Calculated results with some random noise added

approximate HSE06 gives Sc-site Al in cubic Sc₂O₃ a transition level above valence band (0/-1) of 6.03 eV.